Machine-learning estimates, not calculations

ML-predicted r2SCAN+rVV10 predicts that an indium (110) [I4/mmm]/NdZn (110) [Pm3̄m] junction has a work of separation of 1.76 J/m². ML-predicted r2SCAN+rVV10 predicts that a HfMo₂ (110) [Fd3̄m]/cesium bromide (110) [Pm3̄m] junction (remark: this method failed a lab check: work of separation) has a work of separation of 0.85 J/m². ML-predicted r2SCAN+rVV10 predicts that Cmcm InI(010) on Imm2 SrSi6N8(100) has a work of separation of 1.07 J/m². ML-predicted r2SCAN+rVV10 gives a zinc hexafluorostannate (011̄2) [R3̄]/iron diarsenide (010) [Pnnm] junction a work of separation of 0.63 J/m². ML-predicted r2SCAN+rVV10 predicts that a Ti₃O (101̄0) [P3̄1c]/Co₂MnGe (111) [Fm3̄m] junction has a work of separation of 4.53 J/m². ML-predicted r2SCAN+rVV10 predicts that Mo(110) on YTaO4(−111) (M′-fergusonite structure) (remark: this method failed a lab check: a work of adhesion's change between two substrates) has a work of separation of 1.68 J/m². ML-predicted r2SCAN+rVV10 gives a scandium(III) selenide (001) [Fddd]/germanium (110) [Fd3̄m] junction a work of separation of 1.14 J/m². ML-predicted r2SCAN+rVV10 predicts that an YGa₂ (0001) [P6/mmm]/Y₅Ge₃ (0001) [P6₃/mcm] junction has a work of separation of 2.21 J/m². ML-predicted r2SCAN+rVV10 predicts that P42/mnm IrO2(110) on P-4m2 InGaSb2(001) [zincblende (100)] (remark: this method failed a lab check: work of separation) has a work of separation of 1.77 J/m². ML-predicted r2SCAN+rVV10 gives P4/mbm V3B2(100) on P42/mnm RuO2(100) a work of separation of 5.48 J/m². ML-predicted r2SCAN+rVV10 predicts that aluminum (001) on yttrium orthoaluminate (100) (remark: this method failed a lab check: a work of adhesion's change between two substrates) has a work of separation of 1.36 J/m². ML-predicted r2SCAN+rVV10 gives R-3 CaPtF6(01-12) on Pm-3m CsCl(110) a work of separation of 0.42 J/m². ML-predicted r2SCAN+rVV10 predicts that a LaNi₂ (100) [Fd3̄m]/Nb₅Se₄ (100) [I4/m] junction has a work of separation of 1.45 J/m². ML-predicted r2SCAN+rVV10 predicts that a tin (100) [I4₁/amd]/cesium azide (110) [I4/mcm] junction (remark: this method failed a lab check: work of separation) has a work of separation of 0.11 J/m². ML-predicted r2SCAN+rVV10 gives iridium (001) on B-terminated hafnium diboride (0001) (remark: this method has passed no lab check, and failed one on pairs that react) a work of separation of 5.4 J/m². ML-predicted r2SCAN+rVV10 predicts that a bismuth oxyfluoride (001) [P4/nmm]/strontium manganite (100) [Pm3̄m] junction has a work of separation of 1.68 J/m².